Crystal; Theory; Remark; Static dielectric constant
glassy Al26.1Zn17.4O56.5; ML-r²SCAN; a learned potential made the glass; 9.7
glassy Sn20.2Ga12.4Si2.8O64.6; ML-r²SCAN; a learned potential made the glass; 12.9
amorphous Al50La26Mg18Ti6 oxide; ML-r²SCAN; a learned potential made the glass; 13.9
amorphous Al53La29Hf18 oxide; ML-r²SCAN; a learned potential made the glass; 15.4
glassy Nb17.4Si13.1O69.6; ML-r²SCAN; a learned potential made the glass; 10.9
glassy Hf32.8Al4.7Sr1.6O34.8N26.2; ML-r²SCAN; a learned potential made the glass; 21.9
glassy germanium-antimony-selenium-sulfur (52 at.% Ge, 15 at.% Sb, 16 at.% Se and 17 at.% S); ML-r²SCAN; a learned potential made the glass; 23.3
glassy Zn28.3Al13.7Ga3.7O54.3; ML-r²SCAN; a learned potential made the glass; 10.8
amorphous Sb17Ge36Se47; ML-r²SCAN; a learned potential made the glass; 22.6
glassy Al21Si18.6O43.5N16.9; ML-r²SCAN; a learned potential made the glass; 7.5
amorphous Si91Al9 oxynitride with 44% N; ML-r²SCAN; a learned potential made the glass; 6.21
glassy germanium-tellurium-selenium (29 at.% Ge, 20 at.% Te and 51 at.% Se); ML-r²SCAN; a learned potential made the glass; 11.1
amorphous Te65Hf22Zr13 oxide; ML-r²SCAN; a learned potential made the glass; 18.0
glassy Ga13.3Ge11.7Mg7La7O60.9; ML-r²SCAN; a learned potential made the glass; 12.6
glassy Ga22Sn10.6Zn6.7O60.8; ML-r²SCAN; a learned potential made the glass; 12.9
glassy Mg29.9Sn13.4O56.7; ML-r²SCAN; a learned potential made the glass; 12.3